Values estimated by a neural network (not simulated directly)

Calculations on C10H8Br2O2Ga (space group P-1) with ML-r2SCAN+rVV10 yield an effective mass of electrons of 6.1 mₑ. With ML-HSE06, we obtain for non-crystalline Al$_{21.5}$Ge$_{14.9}$Sr$_{5}$O$_{41.6}$N$_{17}$ (remark: a learned potential made the glass) an estimated band gap including tail states of 3.84 eV. Calculations on Bi$_{2}$Ga$_{3}$YO$_{9}$ (space group Pna2$_{1}$, #33) with ML-r2SCAN, averaged at 300 K, over all directions yield a mean hole effective mass m$_{h}$* of 4.7 mₑ. Calculations on non-crystalline Zn-Ge-Sn-Ga-O (cation ratio Zn:Ge:Sn:Ga = 59:19:17:5) with ML-r2SCAN+rVV10 (remark: a learned potential made the glass) yield a per-atom formation energy of -1.68 eV/atom. Calculations on the Cd$_{0.4375}$Mg$_{0.5625}$S$_{0.5}$Se$_{0.5}$/Zn heterojunction grown on Ge(110) with ML-HSE06 + spin-orbit coupling (remark: this method failed a lab check) yield a valence-band offset (Cd$_{0.4375}$Mg$_{0.5625}$S$_{0.5}$Se$_{0.5}$ minus Zn) of -1.19 eV. With ML-r2SCAN, we obtain for CuNi$_{14}$Si (space group Amm2, #38) an elastic shear modulus of 87 GPa. Calculations on non-crystalline Al/P-doped SiO$_{2}$ (8 cation % Al and 5 cation % P) with ML-r2SCAN (remark: a learned potential made the glass) yield a dielectric constant κ (static) of 3.95. Calculations on K$_{7}$O$_{2}$IBr$_{2}$ (space group P$\bar{4}$2m, #111) with ML-r2SCANh yield a high-frequency dielectric constant of 2.54. With ML-r2SCAN+rVV10, we obtain for SnAg$_{4}$Sb$_{2}$Se (space group I$\bar{4}$, #82) a bulk modulus K of 58 GPa. With ML-r2SCAN and r2SCAN+rVV10, we obtain for Cd$_{6}$Zn$_{4}$Mg$_{4}$Se$_{4}$S$_{5}$O$_{5}$ (space group P2$_{1}$/m, #11) a high-frequency dielectric constant of 5.23. With ML-r2SCAN+rVV10, we obtain for the (010) Sb$_{2}$OF$_{4}$ surface (space group P$\bar{1}$, #2) a surface energy σ of 0.25 J/m². With ML-r2SCAN, we obtain for the a-SiO$_{2}$/a-HfO$_{2}$ heterostructure with a ternary oxide interlayer of 50 cation% Tb and 50 cation% Th (remark: a learned potential made the glass; this method failed a lab check; the HfO2 is largely crystalline) a Vth change of -0.386 V. Calculations on BiCsSe$_{2}$ (space group R$\bar{3}$m, #166) with ML-r2SCAN yield a high-frequency dielectric constant of 8.2. Calculations on SbMn$_{2}$Ir$_{3}$Ga$_{3}$ (space group Pnma, #62) with ML-r2SCAN yield an elastic shear modulus of 57 GPa. Calculations on the tetragonal CdSnP$_{2}$ (100)/monoclinic Al$_{2}$O$_{3}$ (100) heterojunction with ML-r2SCAN+rVV10 with HSE06 band edges yield a valence-band offset (CdSnP$_{2}$ minus Al$_{2}$O$_{3}$) of 2.68 eV. Calculations on the (001) Bi$_{4}$PtPd$_{2}$ surface (space group C2/m, #12) with an ML model of the study of adsorption in HSE06 (starting from r2SCAN's structures) yield an E$_{ad}$ of C using HSE06 of 4.69 eV. With ML-HSE06, we obtain for Rb2NdYTe4 (space group P-3m1) (remark: 4f levels left out) an estimated bandgap of 1.97 eV. Calculations on the NaSbO$_{3}$/KNb$_{x}$Sb$_{1-x}$O$_{3}$ (x = 0.5) heterojunction grown on LSAT(001) with an ML model of a dielectric-dependent hybrid + spin-orbit coupling (remark: this method failed a lab check) yield a valence-band offset (NaSbO$_{3}$ minus KNb$_{0.5}$Sb$_{0.5}$O$_{3}$) of -0.36 eV. Calculations on VAuSI (space group Pmc21) with ML-HSEsol yield a high-frequency dielectric constant of 8.0. Calculations on non-crystalline Si$_{16.1}$Ta$_{9.6}$Sc$_{8.6}$O$_{59.2}$N$_{6.6}$ with ML-HSE06 (remark: a learned potential made the glass) yield an estimated band gap including tail states of 4.42 eV. Calculations on the (010) surface of GaSnGeAs (space group Pmn21) with ML-r2SCAN+rVV10 yield a surface energy σ of 0.77 J/m². Calculations on the face-centered cubic Ag (110)/monoclinic B$_{4}$C (010) interface with ML-r2SCAN+rVV10 with HSE06 band edges (remark: this method failed a lab check) yield an n-type barrier height of 2.32 eV. Calculations on TaLi$_{3}$O$_{4}$ (space group C2/c, #15) with ML-HSE06 yield an estimated bandgap of 6.31 eV. Calculations on the (100) surface of La5Rh2 (space group C2/c) with ML-r2SCAN yield a vacuum work function of 2.54 eV.